Crystal	Symmetry	Theory	Shear modulus [GPa]
Na₂Ca₂SiTe	R-3m, rhombohedral	ML-r2SCAN+rVV10	20.0